Calculated results with some random noise added

Crystal & Symmetry & Case & Theory & Remark & Result \\
\hline
wurtzite AlN & P63mc & Mg on Al's site next to Zr on Al's site & approximate HSE06 & - & binding energy for EF at the CBM (positive means attraction) -0.27 eV \\
α-quartz SiO2 & P3221 & vacancy of Si next to interstitial Li & approximate HSE06 & the host may rearrange around v_Si–Li_i(0) & binding energy for (V_{Si}–Li_{i})⁰ formed from V_{Si}⁻¹ + Li_{i}⁺¹ (positive means attraction) 2.45 eV \\
4H-SiC & P63mc, hexagonal & beryllium-for-silicon substitution next to a beryllium-for-silicon substitution & approximate HSE06 & Be_Si–Be_Si can rearrange into a lower defect & triple acceptor level (−3/−2) below Ec 1.49 eV \\
Y2O3 & Ia-3 & Pd migration by the interstitial mechanism, bixbyite, charge 0 & approximate HSE06 & - & E_mig for 3D diffusion 0.7 eV \\
beta-Ga2O3 & - & carbon-for-oxygen substitution next to a hydrogen interstitial & approximate HSE06 & C_O–H_i(+5) may not be converged; the host may rearrange around C_O–H_i(+5); C_O(+5) may not be converged & binding energy for Fermi level at the host's own trapped hole's level (positive means attraction) -1.38 eV \\
cubic Sc2O3 & Ia-3 & Si on Sc's site next to Zr on Sc's site & approximate HSE06 & - & binding energy for (Si_{Sc}–Zr_{Sc})⁺² formed from Si_{Sc}⁺¹ + Zr_{Sc}⁺¹ (positive means attraction) -0.04 eV \\
β-Si3N4 & - & phosphorus-for-silicon substitution next to a vacancy on the nitrogen sublattice & approximate HSE06 & P_Si–v_N can rearrange into a lower defect & binding energy for EF at midgap (positive means attraction) 2.02 eV \\
monoclinic HfO2 & P21/c, monoclinic & aluminum-for-hafnium substitution next to a copper interstitial & approximate HSE06 & - & double donor level (+1/+2) above Ev 0.84 eV \\
bixbyite In2O3 & Ia-3, cubic & magnesium-for-indium substitution next to a vacancy on the indium sublattice & approximate HSE06 & the host may rearrange around v_In(+1) & binding energy for (Mg_{In}–V_{In})⁰ formed from Mg_{In}⁻¹ + V_{In}⁺¹ (positive means attraction) 1.21 eV \\
wurtzite GaN & - & carbon-for-nitrogen substitution next to a lithium-for-gallium substitution & approximate HSE06 & C_N–Li_Ga(+5) can rearrange into a lower defect; C_N–Li_Ga(+5) may not be converged; C_N–Li_Ga can rearrange into a lower defect; the host may rearrange around C_N(+3) & binding energy for EF at the VBM (positive means attraction) 5.54 eV \\
GeO2 & P3121, trigonal & vacancy-assisted diffusion of substitutional sulfur on oxygen sites, α-quartz, +2 charge state & approximate r²SCAN & - & migration barrier along [0 0 1] 2.15 eV \\
C & Fd-3m, cubic & substitutional magnesium next to substitutional oxygen & approximate HSE06 & - & binding energy for (Mg_{C}–O_{C})⁺¹ formed from Mg_{C}⁰ + O_{C}⁺¹ (positive means attraction) 5.69 eV \\
2H-WSe2 & P63/mmc & vacancy of W next to interstitial H & approximate HSE06 & - & double acceptor level (−2/−1) above Ev 1.07 eV \\
HfZrO4 & Pc & Si on Hf's site next to a vacancy of Hf, an ordered alloy & approximate HSE06 & the host may rearrange around Si_Hf–v_Hf(-1); the host may rearrange around v_Hf(-1); v_Hf can rearrange into a lower defect & binding energy for (Si_{Hf}–V_{Hf})⁻¹ formed from Si_{Hf}⁰ + V_{Hf}⁻¹ (positive means attraction) 1.23 eV \\
A-La2O3 & - & strontium-for-lanthanum substitution next to a zirconium-for-lanthanum substitution & approximate HSE06 & - & binding energy for (Sr_{La}–Zr_{La})⁻² formed from Sr_{La}⁻¹ + Zr_{La}⁻¹ (positive means attraction) 0.04 eV \\
tetragonal SrTiO3 & I4/mcm & Mg on Ti's site next to interstitial H & approximate HSE06 & sensitive to the host's soft mode; the perfect host can distort, which the reference lacks; the host may rearrange around Mg_Ti(0) & binding energy for neutral pair from neutral constituents (positive means attraction) 2.65 eV \\
ZrSiO4 & I41/amd & Si vacancy & approximate HSE06 & v_Si(0) can rearrange into a lower defect; the host may rearrange around v_Si(0); the host may rearrange around v_Si(-1); v_Si can rearrange into a lower defect & acceptor level (−1/0) above Ev 1.86 eV \\
sapphire (Al2O3) & - & chlorine-for-oxygen substitution next to a hafnium-for-aluminum substitution & approximate HSE06 & the host may rearrange around Cl_O–Hf_Al(-2); the host may rearrange around Cl_O(-1) & binding energy for (Cl_{O}–Hf_{Al})⁻² formed from Cl_{O}⁻¹ + Hf_{Al}⁻¹ (positive means attraction) 1.68 eV \\
h-BN & - & nitrogen antisite on the boron site next to an oxygen-for-nitrogen substitution & approximate HSE06 & the host may rearrange around N_B(-1) & binding energy for (N_{B}–O_{N})⁻¹ formed from N_{B}⁻¹ + O_{N}⁰ (positive means attraction) 4.44 eV \\
InGaZnO4 & P2/m & F on O's site next to N on O's site, an ordered alloy & approximate HSE06 & - & binding energy for (F_{O}–N_{O})⁰ formed from F_{O}⁺¹ + N_{O}⁻¹ (positive means attraction) 0.8 eV \\
diamond cubic Si & Fd-3m & As on Si's site next to S on Si's site & approximate HSE06 & - & donor level (0/+1) above Ev 0.97 eV \\
AlAs & F-43m & Ru migration by the interstitial mechanism, zinc-blende, charge 0, unpaired electrons: 2 & approximate r²SCAN & - & E_mig for 3D diffusion 1.19 eV \\
diamond-cubic Ge & - & substitutional carbon next to substitutional phosphorus & approximate HSE06 & - & acceptor level (−1/0) above Ev 0.66 eV \\
monoclinic ZrO2 & P21/c, monoclinic & niobium-for-zirconium substitution next to a strontium-for-zirconium substitution & approximate HSE06 & - & triple acceptor level (−3/−2) above Ev 5.18 eV \\